# ML estimates for real and hypothetical materials (not calculations)

Nb$_{2}$W$_{2}$C$_{3}$N (space group Pnnm, No. 58) by ML-r²SCAN => shear modulus 228 GPa
Zr$_{3}$MnAl$_{12}$Sb$_{4}$Pd$_{6}$ (space group Pm, No. 6) by ML-r²SCAN => shear modulus 51 GPa